Formula	Symmetry	System	Functional	Remark	Result
orthorhombic Li2Ga2GeS6	Fdd2	-	ML-r²SCAN+rVV10	-	E_f -0.95 eV atom⁻¹
monoclinic Mn6Al3CoCu2O18	C2/m	-	ML-r²SCAN+U+rVV10	without LO-TO splitting	ω_max(Γ) 740 cm^-1
AgTcO4·3H2O	P63mc	-	ML-r²SCAN+rVV10	-	E_f -1.10 eV atom⁻¹
tetragonal LiCd2InS4	I-42m	In-site Mg	ML-r²SCAN+rVV10 with HSE06 band edges	further charges may be stable	trap level E_t − E_v (0/1−) 0.50 eV
tetragonal La3HgO2	P4mm	-	ML-r2SCAN meta-GGA	-	predicted energy gap 0.00 eV
tetragonal YMn2Si2	I4/mmm	-	ML-r2SCAN meta-GGA	-	bulk modulus K 107 GPa
rock salt-type HfC(110) covered by Ca(111)	-	-	ML-r²SCAN+rVV10	this method failed a lab check	interfacial work of separation 3.08 J m-2
monoclinic RbVF4	P2/c	at 300 K	ML-r²SCAN+U	-	lattice thermal conductivity without isotope scattering 1.62 W/m-K
Tl2BaSnTe4	P-421c	-	ML-r²SCAN+rVV10	-	predicted energy gap 0.71 eV
Hf34AlO2	P-3m1	-	ML-r2SCAN meta-GGA	-	elastic shear modulus 65 GPa
Si(100) contacted by Mo2C, with Ga segregated at the interface	-	-	ML-r2SCAN meta-GGA	-	interface energy per unit area 1.29 J m-2
tetragonal Tl3MnF5	I4/mcm	-	ML-HSE06 hybrid DFT	-	predicted energy gap 3.77 eV
monoclinic Sr2AuAs2	P2_1/m	-	ML-r2SCAN meta-GGA	-	bulk modulus K 49.2 GPa
hexagonal carbon	P6_3/mmc	dilute substitutional N impurity	ML-r²SCAN+rVV10	-	impurity solution energy relative to its pure element 1.02 eV
1L-HfS2 on a Pb(110) electrode	-	-	ML-r²SCAN+rVV10	-	unrelaxed work of separation W_sep 0.48 J m-2
cubic SrO(100) on a monoclinic Ga2O3(100) substrate	-	-	ML-r²SCAN+rVV10 with HSE06 band edges	-	valence band offset (SrO relative to Ga2O3) 1.30 eV
amorphous Si49Y48Al3 oxide	-	-	ML-HSE06 hybrid DFT	a learned potential made the glass	predicted band gap E_g including band-tail states 5.70 eV
orthorhombic YMg2Si	Cmcm	-	ML-r2SCAN meta-GGA	-	ħω_p 3.16 eV
N in Pd at 650 K	-	-	ML-r2SCAN meta-GGA	-	ΔG_seg at grain boundaries -0.35 eV
tetragonal Ag2GaInS4	I-4	-	ML-r2SCAN meta-GGA	-	ε_inf 6.43
orthorhombic YRh6In5(010)	Cmmm	-	ML-r2SCAN meta-GGA	-	γ_surf 1.29 J m-2
monoclinic C8H12N2O8Zn	P2_1/c	-	ML-r2SCAN meta-GGA	-	static ε_r 4.79
CdP2O6	Pbcn	-	ML-HSEsol	-	E_f -2.09 eV atom⁻¹
Co on ZnSe(001)	-	-	ML-r2SCAN meta-GGA	-	interface energy per unit area 2.23 J m-2